Estimated by a model fitted to DFT

When substitutional Ge on the Al site paired with one La atom in place of a host Al atom at nearest-neighbour distance in wurtzite AlN is calculated with ML-HSE06, the binding energy of the pair in charge state +2 is -0.23 eV.
When Zn substituting for B adjacent to an interstitial Ni atom in hexagonal BN is calculated with surrogate HSE06 (remark: shallow levels aren't counted), the transition level above valence band (+1/0) is 1.79 eV.
When Al occupying one Si site adjacent to a single K atom replacing Si in α-quartz SiO2 is calculated with surrogate HSE06, the binding energy for Al_Si(0) + K_Si(+1) → Al_Si–K_Si(+1) is 1.69 eV.
When a nearest-neighbor pair of substitutional tin on the titanium sublattice and iron in place of one titanium atom in rutile TiO2 (space group P42/mnm) is calculated with ML-predicted HSE06 (remark: shallow levels aren't counted), the energy of the +1/0 transition above the valence band top is 0.7 eV.
We ran ML-predicted HSE06 on the first-neighbour pair formed by the O vacancy and an extra Na atom between lattice sites in polar orthorhombic HfO2 (remark: shallow levels aren't counted) and found that its E(+3/+1) − E_VBM is 3.5 eV.
When the nearest-neighbour configuration of substitutional B on the Be site and B substituting for Be in wurtzite BeO is calculated with ML-predicted HSE06, the pair binding energy at total charge -4 is 0.72 eV.
When a defect pair of substitutional Al on the Si site and a vanadium interstitial in β-Si3N4 is calculated with ML-HSE06, the binding energy (positive if they attract) (between neutral defects) is 3.97 eV.
We ran ML-HSE06 on a nearest-neighbor pair of a H_i interstitial and substitutional Zn on the Si sublattice in 4H-SiC and found that its complex binding energy for total charge 0 is 1.68 eV.
We ran surrogate HSE06 on substitutional Nb on the Al site directly beside Sn occupying one Al site in α-Al2O3 and found that its stabilization energy of the pair in Nb_Al(0) + Sn_Al(+1) → Nb_Al–Sn_Al(+1) is 0.33 eV.
We ran ML-predicted HSE06 on interstitial Zn diffusion in ZrO2 (space group P21/c) (monoclinic, charge 0) and found that its energy barrier for diffusion (excluding formation) is 1.97 eV.
We ran ML-estimated HSE06 on carbon substituting for oxygen paired with a sulfur atom occupying an oxygen site in litharge-type SnO (remark: shallow levels aren't counted) and found that its +1/0 transition level relative to the CBM (downward) is 0.42 eV.
We ran estimated HSE06 on the Al_Ge-Fe_i complex in Ge-I and found that its pair binding energy for a Fermi level at mid-gap is 0.55 eV.
We ran ML-estimated HSE06 on an extra H atom between lattice sites adjacent to a single Cl interstitial in silicon and found that its binding energy (attraction positive) for Cl_i(+1) + H_i(-1) → Cl_i–H_i(0) is 1.72 eV.
When interstitial Co adjacent to substitutional Si on the Ga site in alpha-GaN is calculated with ML-HSE06 (remark: shallow levels aren't counted), the +3/+2 charge-state transition energy above the VBM is 0.78 eV.
When F on O's site next to Fe on Si's site in HfSiO4 (space group I41/amd) is calculated with ML-estimated HSE06 (remark: shallow levels aren't counted), the transition level below conduction band (+1/0) is 6.02 eV.
When C on the O sublattice with an empty Zn lattice site as its nearest neighbour in wurtzite ZnO is calculated with ML-HSE06 (remark: shallow levels aren't counted), the transition level above valence band (+5/+4) is 0.19 eV.
When interstitial Ni and one Cl atom in an interstitial position on neighbouring sites in diamond (C) is calculated with ML-estimated HSE06 (remark: shallow levels aren't counted), the CBM-referenced depth of ε(0/-1) is 0.89 eV.
We ran surrogate HSE06 on Nb_Y bound to a nearest-neighbour Y vacancy [-1] in bixbyite Y2O3 and found that its migration enthalpy is 3.28 eV.
We ran estimated HSE06 on one Sb atom in place of a host Mg atom in the first coordination shell of one Ga atom in place of a host O atom in rock-salt MgO (remark: shallow levels aren't counted) and found that its +4/+3 level, VBM-referenced is 1.6 eV.
We ran surrogate HSE06 on F on the O site beside As substituting for Si in zircon, ZrSiO4 (remark: shallow levels aren't counted) and found that its +2/0 level relative to the VBM is 3.52 eV.
When one Na atom in place of a host Ge atom immediately neighbouring a single Zn atom replacing Si in SiGe, ordered as zinc blende (the real alloy is random) is calculated with ML-predicted HSE06 (remark: shallow levels aren't counted), the 0/-1 ionization level above the VBM is 0.25 eV.
We ran ML-predicted HSE06 on Ga on Zr's site next to Na on Hf's site in HfZrO4 (space group Pc) (an ordered alloy) and found that its binding energy evaluated at mid-gap is -0.2 eV.
We ran surrogate HSE06 on the first-neighbour pair formed by the Be_La substitutional defect and Si at a site normally held by La in hexagonal La2O3 and found that its defect-pair binding energy for Be_La(-2) + Si_La(-1) → Be_La–Si_La(-3) is 0.47 eV.
When W(i)(+1) in MoS2 (space group P63/mmc) (bulk 2H) is calculated with ML-r2SCAN, the migration barrier is 1.27 eV.
When a complex of magnesium replacing an indium atom and phosphorus replacing an oxygen atom in bixbyite In2O3 is calculated with ML-predicted HSE06, the complex binding energy, Mg_In(-1) + P_O(+1) → Mg_In–P_O(0) is 0.9 eV.
When the nearest-neighbour configuration of one Li atom in an interstitial position and La occupying one W site in 2H-WSe2 (space group P63/mmc) is calculated with estimated HSE06 (remark: shallow levels aren't counted), the transition level for 0/-1 relative to the VBM is 0.67 eV.
We ran surrogate HSE06 on substitutional Ti on the Ca site next to an extra Na atom between lattice sites in fluorite CaF2 and found that its binding energy (positive if they attract) (Ti_Ca(-1) + Na_i(+1) → Ti_Ca–Na_i(0)) is 1.13 eV.
When O on Ga's site next to interstitial Ga in β-Ga2O3 (space group C2/m) is calculated with ML-HSE06, the charge-conserving binding energy for O_Ga(-1) + Ga_i(+1) → O_Ga–Ga_i(0) is 5.24 eV.
We ran ML-predicted HSE06 on a complex of the K-on-Ce substitution and Al at a site normally held by Ce at nearest-neighbour separation in fluorite CeO2 (remark: shallow levels aren't counted) and found that its -2/-4 transition level relative to the CBM (downward) is 1.85 eV.
When a nearest-neighbor pair of a Zr atom occupying a Ga site and Mg in place of one Zn atom in crystalline InGaZnO4, with Ga and Zn ordered in rows is calculated with ML-estimated HSE06, the binding energy of the neutral pair is 0.06 eV.